Neural-network predictions for real and hypothetical materials

When hexagonal Cr2AlC(0001) on a cubic GaN(110) substrate is calculated with ML-r2SCAN+rVV10 with HSE06 band edges (remark: this method failed a lab check), the n-type SBH is 0.68 eV.